{"formula": "VSi2/InGaAs2(001)", "xc": "ML-r²SCAN", "specific interfacial energy [J/m^2]": 1.62}
{"formula": "ScSn2/CdS(000-1)", "xc": "ML-r²SCAN", "specific interfacial energy [J/m^2]": -0.99}
{"formula": "Hf5Si3/GaAs(001)", "xc": "ML-r²SCAN", "specific interfacial energy [J/m^2]": 0.36}
{"formula": "YB12/AlP(001)", "xc": "ML-r²SCAN", "specific interfacial energy [J/m^2]": 1.64}
{"formula": "ZrGa/diamond(110)", "xc": "ML-r²SCAN", "specific interfacial energy [J/m^2]": 3.57}
{"formula": "LaIr2 on SiGe(110)", "xc": "ML-r²SCAN", "specific interfacial energy [J/m^2]": -0.06}
{"formula": "PdCoO2/GaN(10-10)", "xc": "ML-r²SCAN", "specific interfacial energy [J/m^2]": -0.45}
{"formula": "SrGe/InAlAs2(110)", "xc": "ML-r²SCAN", "specific interfacial energy [J/m^2]": -0.28}